Rough figures, taken from calculations and perturbed at random.

Method: approximate hybrid DFT (HSE06); property: shift of the band offsets (AlN less GaN); structure: Mn substituting for Al or Ga at the AlN/GaN(0001) interface (2.85 x 10^14 cm^-2) (remark: a nearly equal site gives another shift); value: about -0.23 eV.
With approximate r²SCAN+rVV10 with HSE06 band edges, the electron barrier from the lower sheet into the upper for a GaSe/GaTe heterobilayer is 0.17 eV.
For reference, the approximate DFT (r2SCAN) unrelaxed work of separation for a-ZrO2 covered by Mo3Nb (remark: a learned potential made the glass) is 3.2 J/m².
This section concerns the complex formed by fluorine at the oxygen position and a vacant oxygen site in corundum (aluminium oxide), whose binding energy (positive if they attract) (between neutral defects) in approximate hybrid DFT (HSE06) is 1.15 eV.
Note on Se substituting for As or P at the In0.5Al0.5As/InP(001) interface (1.43 x 10^14 cm^-2): partition energy (inside In0.5Al0.5As less inside InP) with approximate DFT (r2SCAN) is about 0.12 eV.
